Source of all values: a machine-learned model estimating the named method's output, not calculations or measurements. Some random noise has been added.

Here the binding energy (positive if they attract) (between neutral defects) for Au on Ti's site next to Cu on Ti's site in tetragonal SrTiO3 (I4/mcm) is given by ML-HSE as 0.5 eV.
When the complex formed when an interstitial Na atom joins the dopant-decorated vacancy CV in Si (elemental silicon) (remark: all defects neutral) is treated with ML-HSE, the binding energy of the added interstitial is 3.05 eV.
The pairing energy for neutral pair from neutral constituents (> 0 is attractive) that ML-HSE assigns to a substitutional beryllium atom next to a substitutional tungsten atom in diamond cubic silicon (Fd-3m, cubic) is 0.5 eV.
For interstitial Au next to interstitial Cl in wurtzite AlN (P63mc), we find the ML-HSE E<sub>bind</sub> (positive means attraction) for neutral pair from neutral constituents to be 1.55 eV.
Within ML-r²SCAN+rVV10, the work of separation (relaxed separated slabs minus the joined interface, per unit area, with the impurity on its preferred side) for the Ir (111)/KCl (001) interface after the addition of an amount of C equivalent to 0.80 ML (remark: this method failed a lab check: a work of adhesion's change between two substrates) comes to about 0.3 J/m².
Result for an overlayer of Fe (110) on Ni2B (101) with 7.9e14 atoms/cm² of S at the buried interface (remark: this method has passed no lab check, and failed one on pairs that react), ML-r²SCAN+rVV10 level, film-substrate work of separation (including relaxation, with the impurity remaining on the surface where it is more stable): about 2.0 J/m².
For the binding energy Eb (energy released on pairing) for neutral pair from neutral constituents of a zirconium–chromium defect pair (ZrGe–CrGe) in diamond-cubic Ge (Fd-3m, #227), ML-HSE yields 1.9 eV.
For the impurity-modified work of separation for the Pt (111)/LiNbO3 (11-20) boundary decorated with 12.2 atoms of Si per square nanometre (remark: not checked against measurements), the ML-r²SCAN value is about 0.26 J/m².
Going by ML-r²SCAN, the interface segregation energy (lowest-energy interface site minus semiconductor bulk site) for substitutional In at the interface of Ba (bcc) on Si (100) (remark: an idealized interface) should be about -1.4 eV.
For the Bi-on-Si substitution placed at the Sr5Ge3-on-SiGe (100) interface (remark: an idealized interface), the segregation energy at the ML-r²SCAN level of theory is -0.71 eV.
For Ti2N (111) coated with W (110), with 1.4e15 atoms/cm² of H at the boundary (remark: this method has passed no lab check, and failed one on pairs that react), the ML-r²SCAN+rVV10 film-substrate work of separation (including relaxation, with the impurity remaining on the surface where it is more stable) is about 2.8 J/m².
Property: pairing energy (> 0 is attractive) for neutral pair from neutral constituents; system: a vacancy of N next to interstitial Co in wurtzite AlN (P63mc); ML-HSE value: 3.29 eV.
[ML-r²SCAN+rVV10] The impurity-modified work of separation for the interface between Al (001) and rutile-structured TiO2 (110) containing 12.5 atoms of O per square nanometre (remark: this method failed a lab check: a work of adhesion's change between two substrates) is 2.6 J/m².
